{"compound": "Mn2GaAl", "space_group": "P4/mmm", "system": "(110) surface", "method": "ML-DFT-r2SCAN", "E_vac − E_F [eV]": 4.37}